Compound & Space group & Case & Method & Remark & Result \\
\hline
La-Hf-Ni-Ir compound LaHfNi$_{2}$Ir$_{4}$ & Amm2, orthorhombic & - & ML-DFT-r2SCAN & - & predicted band gap 0.00 eV \\
SrPd5 & P6/mmm & - & ML-DFT-r2SCAN & - & direction-averaged coefficient of linear thermal expansion (CLTE) at 300 K 12.3 ×10⁻⁶ K⁻¹ \\
As$_{6}$Fe$_{2}$MnO$_{24}$Sb$_{2}$ & C2/m, monoclinic & - & ML-DFT-HSE06 & - & ε$_{∞}$ 3.36 \\
film of cubic Si(110) on tetragonal CuInSe$_{2}$(101) & - & - & ML-r2SCAN+rVV10 with HSE06 band edges & - & valence-band edge of Si above that of CuInSe$_{2}$ 0.20 eV \\
amorphous GeSe (atomic ratio Ge:Se = 62:38) & - & - & an ML model of a learned potential & - & dens. 4.72 g/cm^3 \\
MgCuAs$_4$O$_{12}$ & #4 & - & ML-r2SCAN+U & - & E$_{form}$ -1.53 eV/atom \\
amorphous Si–Ta–La–O (14.8 at.% Si, 11.9 at.% Ta, 5.5 at.% La and 67.7 at.% O) & - & - & ML-DFT-HSE06 & a learned potential made the glass & predicted gap with tail states 5.17 eV \\
lanthanum yttrium gallium oxide (LaYGa$_{2}$O$_{6}$) & Ibca, orthorhombic & (010) slab & ML-DFT-r2SCAN & - & ionization energy 6.23 eV \\
BaCa2MnO5 & I4/mcm & - & ML-DFT-HSE06 & - & predicted band gap 2.53 eV \\
cubic HgF$_{2}$(111) with a trigonal Ba$_{5}$Nb$_{4}$O$_{15}$(0001) overlayer & - & - & ML-r2SCAN+rVV10 & this method failed a lab check & separation work 0.69 J/m2 \\
hexagonal Sm(0001) on top of rhombohedral InF$_{3}$(01$\bar{1}$2) & - & - & ML-r2SCAN+rVV10 with HSE06 band edges & this method failed a lab check; 4f levels left out & n-type SBH -0.11 eV \\
amorphous ZrNi (atomic ratio Zr:Ni = 73:27) & - & - & ML-DFT-r2SCAN & a learned potential made the glass & formation energy E$_{f}$ -0.14 eV/atom \\